Estimates, from a fitted model

Columns: ML-estimated enthalpy of formation [eV/atom]; ML-estimated modulus of compression [GPa]; ML-estimated atomic volume [Å³]
Zn0.34Ni0.66S | -0.61 85 16.0
Rb3EuCl6 | -2.35 16.4 35
Cd3N2 | 0.25 112 15.5
Ga6Na3O12Rh | -2.08 95 12.2
LuO3Y | -3.92 158 14.0
LuV6S8 | -1.29 101 16.2
Au2Sn2O7 (Fd-3m) | -1.03 174 12.4
H4K2Te | -0.43 12.3 21
LiO3W | -2.28 150 10.3
AgS2 (Pnnm) | -0.08 59 19.8
DyBIr4Pd9 | -0.22 213 14.7
WPt | -0.23 321 15.1
Eu(OH)2·H2O | -1.69 40.4 9.7
Ba3Pb4 (P42/mnm) | -0.64 27.9 39
Cl6EuW | -1.67 19.8 26
NbRh6Zn6 | -0.48 180 13.9
Cu5Sn | -0.03 120 13.3
Al0.05Pd0.95 | -0.11 192 14.8
O11P2W2 | -2.32 52 13.4
GeTeO4 | -1.50 40.0 14.1
BaH11Y3 | -0.63 58 11.3
CoCsSe2 | -0.77 24.1 30
CsO2Yb (R-3m) | -2.93 80 18.0
CaH8Y2 | -0.64 65 10.5